{"formula": "amorphous 51.5Y₂O₃–25.8GeO₂–12.1SiO₂–10.6ZnO (mol%)", "xc": "ML-r2SCAN meta-GGA", "remark": "a learned potential made the glass", "static dielectric constant": 15}
{"formula": "a-Si₅₉Cu₂₃W₁₁La₇ (2.613 g/cm3)", "xc": "ML-r2SCAN meta-GGA", "remark": "a learned potential made the glass", "static dielectric constant": 19}
{"formula": "amorphous 28.2Bi₂O₃–35.9PbO–35.9HfO₂ (mol%)", "xc": "ML-r2SCAN meta-GGA", "remark": "a learned potential made the glass", "static dielectric constant": 22}
{"formula": "amorphous 75.8ZnO–19.9Ga₂O₃–4.3P₂O₅ (mol%)", "xc": "ML-r2SCAN meta-GGA", "remark": "a learned potential made the glass", "static dielectric constant": 11}
{"formula": "a-W₀.₆₃Hf₀.₃₇O₁.₂₆₁N₀.₉₁₃", "xc": "ML-r2SCAN meta-GGA", "remark": "a learned potential made the glass", "static dielectric constant": 19}
{"formula": "amorphous 96In₂O₃–4Ga₂O₃ (mol%)", "xc": "ML-r2SCAN meta-GGA", "remark": "a learned potential made the glass", "static dielectric constant": 16}
{"formula": "amorphous 71.8SiO₂–28.2Nb₂O₅ (mol%)", "xc": "ML-r2SCAN meta-GGA", "remark": "a learned potential made the glass", "static dielectric constant": 8}
{"formula": "a-Ga₁₅S₈₅", "xc": "ML-r2SCAN meta-GGA", "remark": "a learned potential made the glass", "static dielectric constant": 6.6}